Surrogate-model predictions for possibly hypothetical materials (not calculations).

Calculations on Ba2NbO6Sr in P21/c, #14 with ML-r2SCAN yield a ΔHf of -2.93 eV/atom.
With ML-r2SCAN with HSE06 band edges, we obtain for Ag vacancy in Ag2ScGaS4 in I-4 (in the growth that favours it most) (remark: further charges may be stable) a defect formation energy with EF halfway between the VBM and CBM of 0.10 eV.
With ML-r2SCAN+rVV10, we obtain for CaKO6Tc2 (100) in Cmmm, #65 a surface formation energy of 1.24 J/m².
Calculations on MnCu7 in Fm-3m with ML-r2SCAN (remark: without LO-TO splitting) yield a highest Γ-point phonon frequency of 266 cm^-1.
With ML-r2SCAN, we obtain for Ge3InPd5ScSn3 (010) in Cm, #8 a work function of 4.44 eV.
Calculations on C4O4Sn (211) in I4/mcm, #140 with ML-r2SCAN+rVV10 yield a surface formation energy of 0.21 J/m².
Calculations on the Ag–Tm antisite pair in AgTmSe$_2$ in I$\bar{4}$2d (charge: 0) with ML-r2SCAN+rVV10 yield a ΔE for site exchange of a nearby atom pair of 1.13 eV.
With ML-r2SCAN+rVV10, we obtain for amorphous La67Zr25Hf8 oxide (remark: a learned potential made the glass) an energy of formation of -3.73 eV/atom.